Rb$_{1.4}$Na$_{0.6}$MgC$_2$O$_6$? ML-estimated bulk modulus is 46.6 GPa.